zinc oxysulfate (space group #11), Mg interstitial, at the defect's most favorable μ limit
functional: ML-r2SCAN with HSE06 band edges
remark: further charges may be stable
formation energy with Fermi level in mid gap: 2.28 eV

Sc3Ti3Pt2N2 (space group #15)
functional: ML-r²SCAN
bulk modulus: 166 GPa

SrNi3B4O10 (space group I-43m), (100) surface, from the bulk band edges
functional: ML-HSE
ionization potential: 7.40 eV

Li2Sr2Ir3Zn12 (space group #71)
functional: ML-r²SCAN
shear modulus: 31.0 GPa

crystalline Mo3RuN4 gate electrode on amorphous alumina
functional: ML-r²SCAN
remark: a learned potential made the glass
unrelaxed work of separation: 1.57 J/m²

amorphous In0.9B0.1O1.5 on top of gallium nitride
functional: ML-r2SCAN with hybrid band edges
remark: a learned potential made the glass; this method failed a lab check
electron barrier: -1.40 eV

La3NdSi4O5N6 (space group #198)
functional: ML-r²SCAN
bulk modulus: 126 GPa

strontium titanate/calcium stannate heterostructure, strained to BiAl0.75Sc0.25O3 (001)
functional: an ML model of a dielectric-dependent hybrid+SOC
remark: this method failed a lab check
electron barrier from the first layer into the second: 0.75 eV

amorphous Nb18Sb11Te30Se41
functional: ML-r2SCAN+rVV10
remark: a learned potential made the glass
formation energy: -0.32 eV/atom

P63/mmc PtSn(10-10)/Fm-3m gold(111)
functional: ML-r2SCAN+rVV10
remark: this method failed a lab check
work of separation: 1.84 J/m²

Sc2IrO6 (space group #136)
functional: ML-r²SCAN
bulk modulus: 197 GPa

KAcSiSe4 (space group #11), La-for-K substitution, at the defect's most favorable μ limit
functional: ML-r2SCAN+rVV10 with HSE06 band edges
remark: further charges may be stable
formation energy with Fermi level in mid gap: 1.50 eV

SrHfTeO6 (space group #10)
functional: ML-r²SCAN
predicted band gap: 3.51 eV

I-42d CuBS2(110)/P-4m2 AlInP2(001) [zincblende (100)]
functional: ML-r2SCAN+rVV10
remark: this method failed a lab check
work of separation: 0.45 J/m²

La2Ni3AgSb4 (space group P-4m2)
functional: ML-r2SCAN, quasi-harmonic to first order
mean linear thermal expansion at 300 K by r2SCAN: 14.2 10⁻⁶/K

melt-quenched amorphous Al20Ge25Te55 (at.%)
functional: ML-HSE
remark: a learned potential made the glass
predicted gap without tail states: 1.59 eV

melt-quenched amorphous Y0.43Si0.37Ta0.2O1.694N0.127
functional: ML-r²SCAN
remark: a learned potential made the glass
formation energy: -3.17 eV/atom

FrLu3F10 (space group #156)
functional: ML-r²SCAN
electron effective mass: 0.56 m_e

LiGeBiO4 (space group #82), Cl-for-O substitution
functional: ML-r2SCAN with HSE06 band edges
remark: further charges may be stable
transition level above valence band (0/-1): 3.54 eV

Ba0.5Sr0.5TiO3/KTa0.75Sb0.25O3 heterostructure, strained to Ba0.5Pb0.5Hf0.75Ti0.25O3 (001)
functional: an ML model of a dielectric-dependent hybrid+SOC
remark: this method failed a lab check
hole barrier from the first layer into the second: 0.54 eV

bcc calcium, dilute-limit Mo incorporation
functional: ML-r²SCAN
heat of solution from its element: 1.84 eV

Sr6Zr10Ga3Sn9S17 (space group #36)
functional: ML-r²SCAN
shear modulus: 41.9 GPa

Mg4TeO3 (space group I-42m), (102) surface
functional: ML-r2SCAN+rVV10
ionization potential: 5.08 eV

SnSe3 (space group #11), (001) facet
functional: ML-r2SCAN+rVV10
work function: 4.88 eV